amorphous SiO2/HfO2 with a mixed-oxide dipole layer (50% Lu, 50% Ho) | ML-r2SCAN meta-GGA (remark: a learned potential made the glass; this method failed a lab check; the HfO2 is largely crystalline) | threshold voltage shift ΔV_th: -0.285 V
amorphous SiO2/HfO2 with a mixed-oxide dipole layer (75% V, 25% P) | ML-r2SCAN meta-GGA (remark: a learned potential made the glass; this method failed a lab check; the HfO2 is largely crystalline) | threshold voltage shift ΔV_th: -0.303 V